ML-r2SCAN+rVV10 gives Fm-3m NaCl(110) on P42/mnm ZnF2(100), fit 2 (remark: this method failed a lab check) a work of separation W_sep of 0.6 J/m2.
ML-r2SCAN+rVV10 predicts that the CoAsS(010) (Pca2₁)/GdNbO₄(010) (C2/c) interface (remark: this method failed a lab check) has a work of separation W_sep of 0.7 J/m2.
ML-r2SCAN+rVV10 gives I-42d CuGaTe2(110) on Pnma LaInO3(001) (remark: this method failed a lab check) a work of separation W_sep of 1.1 J/m2.
ML-r2SCAN+rVV10 predicts that the ScSe(100) (Fm3̄m)/WSe₂(0001) (P6₃/mmc) interface (remark: this method failed a lab check) has a work of separation W_sep of 0.5 J/m2.
ML-r2SCAN+rVV10 predicts that I4/mmm Pt2Si(101) on Fm-3m KCl(100) (remark: this method failed a lab check) has a work of separation W_sep of 0.4 J/m2.
ML-r2SCAN+rVV10 gives the CrSi₂(101̄0) (P6₂22)/Au₂O₃(110) (Fdd2) interface (remark: this method failed a lab check) a work of separation W_sep of 5.3 J/m2.
ML-r2SCAN+rVV10 predicts that the YTaO₄(001) (P2/c)/GdInO₃(001) (Pnma) interface (remark: this method failed a lab check) has a work of separation W_sep of 2.2 J/m2.
ML-r2SCAN+rVV10 gives the Ir(111) (Fm3̄m)/SmRh(110) (Pm3̄m) interface, fit 2 (remark: this method failed a lab check) a work of separation W_sep of 4.0 J/m2.
ML-r2SCAN+rVV10 predicts that the HfW₂(111) (Fd3̄m)/Mo₃B₂(100) (P4/mbm) interface (remark: this method failed a lab check) has a work of separation W_sep of 6.3 J/m2.
ML-r2SCAN+rVV10 predicts that the Mo₂C(101) (Pbcn)/BeS(110) (F4̄3m) interface (remark: this method failed a lab check) has a work of separation W_sep of 1.7 J/m2.
ML-r2SCAN+rVV10 gives Fm-3m K2PdCl6(111) on P63/mmc Li3As(0001) (remark: this method failed a lab check) a work of separation W_sep of 1.1 J/m2.
ML-r2SCAN+rVV10 gives the MgMoN₂(101̄0) (P6₃/mmc)/BaMg₂As₂(101̄1) (P3̄m1) interface (remark: this method failed a lab check) a work of separation W_sep of 1.0 J/m2.
ML-r2SCAN+rVV10 gives the NaCl(100) (Fm3̄m)/Ti₅Si₃(101̄0) (P6₃/mcm) interface (remark: this method failed a lab check) a work of separation W_sep of 0.9 J/m2.
ML-r2SCAN+rVV10 predicts that the SrSn(111) (Cmcm)/VTc(111) (Pm3̄m) interface (remark: this method failed a lab check) has a work of separation W_sep of 2.5 J/m2.
ML-r2SCAN+rVV10 gives the BeO(112̄0) (P6₃mc)/BaZrO₃(110) (Pm3̄m) interface (remark: this method failed a lab check) a work of separation W_sep of 1.4 J/m2.
ML-r2SCAN+rVV10 gives the Fe(111) (Im3̄m)/InS(010) (Pnnm) interface (remark: this method failed a lab check) a work of separation W_sep of 2.5 J/m2.
ML-r2SCAN+rVV10 predicts that the VH₂(111) (Fm3̄m)/BiTaO₄(100) (Pnna) interface, fit 2 (remark: this method failed a lab check) has a work of separation W_sep of 1.0 J/m2.
ML-r2SCAN+rVV10 predicts that the Li₂CeN₂(0001) (P3̄m1)/NaTmS₂(0001) (R3̄m) interface (remark: this method failed a lab check) has a work of separation W_sep of 0.7 J/m2.
ML-r2SCAN+rVV10 gives the GaAs(100) (F4̄3m)/CsPbBr₃(010) (Pnma) interface (remark: this method failed a lab check) a work of separation W_sep of 0.7 J/m2.
ML-r2SCAN+rVV10 predicts that the Si₃N₄(101̄0) (P6₃/m)/SnO₂(100) (P4₂/mnm) interface (remark: this method failed a lab check) has a work of separation W_sep of 2.2 J/m2.
ML-r2SCAN+rVV10 predicts that the Co₂Si(100) (Pnma)/AlGaAs₂(100) (P4̄m2) [zincblende (110)] interface (remark: this method failed a lab check) has a work of separation W_sep of 3.0 J/m2.
ML-r2SCAN+rVV10 predicts that the Zn(0001) (P6₃/mmc)/NbSi₂(101̄0) (P6₂22) interface (remark: this method failed a lab check) has a work of separation W_sep of 2.3 J/m2.
ML-r2SCAN+rVV10 predicts that the SrMg₂Sb₂(0001) (P3̄m1)/Sb₂Se₃(101) (Pnma) interface (remark: this method failed a lab check) has a work of separation W_sep of 0.4 J/m2.
ML-r2SCAN+rVV10 gives I4/m Hf5Te4(110) on P63mc ZnO(0001)A (remark: this method failed a lab check) a work of separation W_sep of 1.9 J/m2.
ML-r2SCAN+rVV10 gives P21/c Ca3WO6(10-1) on I-4 Cu2ZnSnS4(001) (remark: this method failed a lab check) a work of separation W_sep of 1.1 J/m2.
ML-r2SCAN+rVV10 gives the BiTaO₄(110) (Pnna)/SrF₂(111) (Fm3̄m) interface (remark: this method failed a lab check) a work of separation W_sep of 0.7 J/m2.
ML-r2SCAN+rVV10 gives P4/ncc Sr3SiO5(101) on Pca21 HfO2(210), fit 2 (remark: this method failed a lab check) a work of separation W_sep of 2.1 J/m2.
ML-r2SCAN+rVV10 gives the TbZn(100) (Pm3̄m)/Bi₃Se₄(0001) (R3̄m) interface (remark: this method failed a lab check) a work of separation W_sep of 3.3 J/m2.
ML-r2SCAN+rVV10 gives the ZrSi(010) (Cmcm)/BaSi₂O₅(100) (Pnma) interface (remark: this method failed a lab check) a work of separation W_sep of 0.3 J/m2.
ML-r2SCAN+rVV10 predicts that the Ca₃BiN(100) (Pm3̄m)/Ni₃P(110) (I4̄) interface (remark: this method failed a lab check) has a work of separation W_sep of 1.8 J/m2.
ML-r2SCAN+rVV10 predicts that the Hf₂Te(001) (C2/m)/PdSe(001) (P4₂/mbc) interface (remark: this method failed a lab check) has a work of separation W_sep of 1.7 J/m2.
ML-r2SCAN+rVV10 predicts that the La(0001) (P6₃/mmc)/Y₃GaO₆(110) (Cmc2₁) interface (remark: this method failed a lab check) has a work of separation W_sep of 1.4 J/m2.